Estimates from a network trained on simulations for real and hypothetical materials (not calculations):

Formula	Symmetry	Case	Method	Remark	Result
In0.1875Al0.8125P/AlAs0.5625P0.4375, (110) orientation, at the in-plane lattice constant of GaP	-	-	ML-HSE06 with spin–orbit coupling	this method failed a lab check	hole barrier from the first layer into the second -0.24 eV
amorphous Hf77Ni14Al9 oxynitride with 66% N	-	-	ML-r²SCAN+rVV10	a learned potential made the glass	density 9.43 g/cm³
tetragonal ZnFe2Mn(100) surface	P4/mmm, no. 123	-	ML-r2SCAN	-	surface energy 1.96 J/m2
K0.5Na0.5Ta0.25Nb0.75O3/SrHf0.5Sn0.5O3, (001) orientation, at the in-plane lattice constant of Sr0.5Pb0.5SnO3	-	-	an ML model of a dielectric-dependent hybrid with spin–orbit coupling	this method failed a lab check	electron barrier from the first layer into the second 3.09 eV
monoclinic ZnTi2O10As2	P2_1/c, no. 14	-	ML-r²SCAN0	-	electronic permittivity 3.54
orthorhombic ScSi2(131) surface	Cmcm, no. 63	-	ML-PBEsol	-	work function 4.07 eV
monoclinic CsUP2O8	C2/m, no. 12	-	ML-r²SCAN+U	-	bulk modulus 33.9 GPa
La3As5O12	I-43m	-	ML-r2SCAN	-	bulk modulus 61 GPa
orthorhombic MgNaGeSe3	Pbam, no. 55	-	ML-r²SCAN+rVV10	-	shear modulus 20.7 GPa
CuAlS2(101) [I-42d] on TiS2(0001) [P-3m1]	-	-	ML-r²SCAN+rVV10 with HSE06 band edges	-	valence offset (film less substrate) -0.45 eV
BaAlCuTiO6	Pma2	neutral O vacancy, O-rich	ML-r²SCAN+U	-	formation energy 0.65 eV
orthorhombic N12H17KO	Pca2_1, no. 29	-	ML-r²SCAN+rVV10	-	predicted band gap 4.35 eV